| formula | case | functional | enthalpy of solution from the pure element [eV] |
|---|---|---|---|
| face-centered tetragonal In | Sn in dilute solid solution | ML-r²SCAN | 0.4 |